This document contains no calculations or measurements, only machine-learned estimates of what each named method would give. Some random noise has been added.

Note on vanadium on a lattice site next to Hf on a lattice site in carbon (Fd-3m, #227): association energy (neutral pair from neutral constituents, isolated defects minus complex) with ML-HSE06 hybrid DFT is 2.4 eV.
ML-HSE06 hybrid DFT predicts the E_bind for neutral pair from neutral constituents (positive = bound) for interstitial H next to substitutional Ga on the Ca site (H_i–Ga_Ca) in fluorite CaF2 to be 1.34 eV.
For a pair made of a Ba substitutional on Be and a B interstitial defect (Ba_Be–B_i) in wurtzite BeO, we find the ML-HSE06 hybrid DFT binding energy (positive if they attract) (between neutral defects) to be about 1.0 eV.
The value we adopt for the ML-HSE06 hybrid DFT association energy for neutral defects (energy cost of separating the pair) of an O vacancy defect paired with a Co atom occupying a Ce lattice site in ceria (CeO2) is about 0.95 eV.
In the ML-HSE06 hybrid DFT description of nitrogen-site carbon complexed with nitrogen-site zinc in Si2N2O (Cmc21), the pair binding energy for neutral defects (positive means attraction) is about 1.7 eV.
This section concerns the 1NN complex of the W monovacancy with an extra W atom on the monolayer in monolayer WSe<sub>2</sub>, whose complex binding energy (sum of the two neutral formation energies minus that of the neutral pair) in ML-HSE06 hybrid DFT is 6.0 eV.
The short answer is that the ML-HSE06 hybrid DFT binding energy (positive if they attract) (between neutral defects) for In on Cu's site next to Si on O's site in Cu2O (Pn-3m) is 1.0 eV.
Evaluating the binding energy (positive if they attract) (between neutral defects) for Bi on O's site next to interstitial W in cubic Y2O3 (Ia-3) with ML-HSE06 hybrid DFT gives about 3.06 eV.
The value we adopt for the ML-HSE06 hybrid DFT binding energy of the complex (energy released on pairing) for neutral pair from neutral constituents of oxygen at the selenium position adjacent to oxygen at the selenium position in 2H-WSe2 is -0.02 eV.
If ML-HSE06 hybrid DFT is used for the P_{O}-Li_{La} complex in rhombohedral lanthanum aluminate, the resulting binding energy (neutral defects, positive means attraction) is about 3.0 eV.
In this work, the association energy (positive means attraction) for neutral pair from neutral constituents for the Zn–vacancy complex (Znᵢ–V(O)) in hexagonal La₂O₃ (P-3m1) at the ML-HSE06 hybrid DFT level is about 2.8 eV.
ML-HSE06 hybrid DFT | the chromium-silver pair (Cr$_\text{i}$–Ag$_\text{i}$) in rutile tin(IV) oxide (P4$_2$/mnm, No. 136) | binding energy E$_b$ for neutral defects (isolated defects minus complex) | 0.5 eV
With ML-HSE06 hybrid DFT, the binding energy E_b (neutral pair from neutral constituents, positive means attraction) for Br on O's site next to W on Be's site in wurtzite BeO (P63mc) is about 0.11 eV.
System: a single Se atom replacing S as a nearest neighbour of substitutional Bi on the S site in monolayer WS<sub>2</sub> (remark: all defects neutral); functional: ML-HSE06 hybrid DFT; binding energy: about 0.1 eV.
Entry for Be substituting for Ga neighboring Cl substituting for As in gallium arsenide (GaAs): ML-HSE06 hybrid DFT binding energy (positive if they attract) (between neutral defects) = 1.73 eV.
The value we adopt for the ML-HSE06 hybrid DFT binding energy (positive if bound) for neutral defects of interstitial Fe next to interstitial Mn in zinc-blende ZnSe (F-43m) is 2.1 eV.
The binding energy (neutral defects, positive means attraction) for the selenium-nitrogen pair (Se(N)–N(i)) in β-Si3N4 (P63/m), according to ML-HSE06 hybrid DFT, is about 3.1 eV.
